double-layer SnOI<sub>2</sub>; ML-r2SCAN+rVV10 (remark: this method failed a lab check); work of separation: 0.216 J/m²